{"formula": "Cr1 O6 Sc2 (001)", "sg": "C2/c, monoclinic", "case": "from the bulk band edges", "xc": "ML-HSE06", "valence band maximum below the vacuum level [eV]": 7.8}
{"formula": "Sc₂Ge₂O₇ (scandium pyrogermanate)", "sg": "C2/m, monoclinic", "case": "(010)-oriented surface, from the bulk band edges", "xc": "ML-HSE06", "valence band maximum below the vacuum level [eV]": 8.1}